A fitted model's guesses for real and hypothetical materials.

At the ML-r2SCAN shifted to the HSE06 gap + SOC level, AgTlHKO3 in No. 5 shows a Abbe number of 8. At the ML-r2SCAN+U level, Sr3Ti2TaO9 in P-3m1 shows a resistivity times mean free path along best axis of 31 ×10⁻¹⁶ Ω m². At the ML-r2SCAN+U level, Cd2ZrPuO6 in No. 146 shows a distance to the next valence band of its spin of 0.04 eV. At the ML-r²SCAN level, Cr3TaSn2 in No. 65 shows a density of 9 g/cm³. At the ML-r²SCAN level, Rh10TeP4 in No. 166 shows an interband ε2 (1.25 eV) of 18. According to ML-r2SCAN+rVV10, CdPtF6 in No. 12 has a mean sound speed of 1.7 km/s. According to ML-r²SCAN, V4Sn2Ge2P3N4 in P-43m has an interband ε2 (1.5 eV) of 19. At the ML-r²SCAN level, Lu3AuGeS7 in No. 173 shows a size of hydrostatic d of 12.2 pC/N. At the ML-r2SCAN+U+rVV10 level, Cu3(TeO3)2Cl2 in C2/m shows a largest spin moment within a sphere of 0.7 μB. At the ML-r²SCAN level, RhPdSn in No. 129 shows a resistivity times mean free path along worst axis of 14 ×10⁻¹⁶ Ω m². According to ML-HSE06, BaGeSiO5 in P212121 has an estimated least direct gap of 5.9 eV. At the ML-r²SCAN level, La2Rh2Zn3 in No. 131 shows a sunlight absorbed by an opaque piece of 42 %.